Read every value below as a machine-learned estimate of what the stated method would give, not as a calculation or measurement. Some random noise has been added.

The ML-estimated r2SCAN functional places the relaxed work of adhesion for the Au(111)/Ti-ended 211 MAX-type Ti2SC(0001) interface after the addition of Cl at a dose of 9.7e14 cm^-2 (remark: not checked against measurements) at 0.13 J/m².
Next is one Ga atom in place of a host Si atom at the buried interface of PdGa5-covered Si(001) (remark: an idealized interface), where ML-estimated r2SCAN puts the segregation energy (final minus initial energy as the dopant leaves the semiconductor interior for the best interface site) at -0.9 eV.
System: S on the Si sublattice at the junction of Rh2Ge (Co2Si type) and SiGe(001) (remark: an idealized interface); functional: ML-estimated r2SCAN; segregation energy (energy change on moving the dopant from inside the semiconductor to its most stable interface site): about -1.53 eV.
For reference, the ML-estimated HSE06 binding energy for a complex of the As vacancy and the Ni interstitial at nearest-neighbour separation in zinc-blende GaAs (remark: all defects neutral) is about 2.5 eV.
The table lists the ML-estimated r2SCAN segregation energy for an interstitial Na atom where amorphous Zr0.8Sc0.2O1.9 meets Ge(001) (remark: an idealized interface; a learned potential made the glass) as -2.6 eV.
Property: binding energy (neutral pair relative to its separate neutral parts, positive if bound); system: the 1NN complex of the Al_i defect with the Zn-on-Si substitution in silicon; ML-estimated HSE06 value: 2.52 eV.
What does ML-estimated HSE06 give for the defect-pair binding energy (all species neutral, positive for attraction) of cuprite Cu2O with Nb at an interstitial site sitting right next to one Mg atom in place of a host Cu atom? 1.7 eV.
The short answer is that the ML-estimated r2SCAN relaxed separation work (lower of the values for leaving the impurity on the film or on the substrate) for Cu(001) on TiSi-ended Ti5Si3(10-11) (Mn5Si3 structure) with O at 0.26 monolayer coverage trapped beneath the film (remark: not checked against measurements) is 1.95 J/m2.
For a complex of the N_Ge substitutional defect and the Na_Si substitutional defect at nearest-neighbour separation in SiGe, ordered as zinc blende (the real alloy is random) (remark: all defects neutral), we find the ML-estimated HSE06 pairwise binding energy to be 3.2 eV.
In this work, the pair binding energy (energy of the isolated neutral defects minus that of the neutral pair) for interstitial Au captured by a vacant B site in BAs at the ML-estimated HSE06 level is about 4.7 eV.
The ML-estimated HSE06 value of the defect-defect binding energy for the Pd-on-Ga substitution as a nearest neighbour of the B_Ga substitutional defect in Ga2O3 (remark: all defects neutral) is 0.93 eV.
Estimated binding energy (separated minus paired, all defects neutral) for a pair of adjacent defects in monoclinic ZrO2 comprising Si at a site normally held by O and interstitial Ru (ML-estimated HSE06): 3.4 eV.
